Q: What does an ML model of the study of adsorption in HSE06+D4 (starting from r2SCAN's structures) give for the (012) surface of orthorhombic MnAl6?
A: The adsorption energy ΔE_O calculated with HSE06+D4 is -2.04 eV.

Task: estimate the ML-r2SCAN+rVV10 result for In4AgGeBi7 in I4/m, #87.
Answer: compression modulus 48.3 GPa

Task: estimate the ML-r2SCAN+rVV10 with HSE06 band edges result for Nb(110) on Zr-ended CaZrO3(010) (orthorhombic perovskite structure).
Answer: electron Schottky barrier 1.60 eV

Q: What does ML-HSE06, on the structure from r2SCAN give for Ca2InUS6 in P21/c, #14?
A: The ion-clamped dielectric constant is 6.28.